# Values estimated by a neural network for known or invented materials (not first-principles results)

ML-r2SCAN predicts that feldspar-type SrGa2Si2O8 has an elastic constant (C11) of 125 GPa. ML-r2SCAN predicts that BaMnSi (space group P4/nmm, tetragonal) has a states at the Fermi level of 0.15 per eV per atom. ML-r2SCAN predicts that YZn11Al (space group C2/m, monoclinic) has a sunlight absorbed by an opaque piece of 31 %. ML-r2SCAN predicts that BiCu (space group P63/mmc) has a width of hyperbolic range of 0.00 eV.